# Properties predicted by machine learning for possibly hypothetical materials

Compound	Space group	System	Method	Remark	Result
film of cubic LaTe(100) on trigonal SrGeTeO6(0001)	-	-	ML-r²SCAN+rVV10	this method failed a lab check	work of separation (WoS) 1.2 J m-2
triclinic C24H26N4	P-1	-	ML-HSE06	-	high-frequency dielectric constant ε_∞ 3.0
amorphous Si25.1Hf6.6Al3.9B3.1O36.2N25.1	-	-	ML-r²SCAN+rVV10	a learned potential made the glass	elastic modulus 134 GPa
orthorhombic BaAg2GeTeSe3	I222	-	ML-r²SCAN+rVV10	-	estimated band-gap energy 0.2 eV
rhombohedral Nb2MnB2	R-3m	-	ML-r²SCAN, from the Fermi surface	-	average plasma frequency 3.1 eV
triclinic Se7H4FeN3O2S2	P-1	-	ML-r²SCAN+rVV10	-	m_h* 3.1 m_e
La4Pb3O8S4	C2	-	ML-r2SCAN	-	effective mass of electrons 0.5 m_e
(011) triclinic AuIn3Te5 surface	P1	from the bulk band edges	ML-HSE06	-	ionization potential (IP) 5.4 eV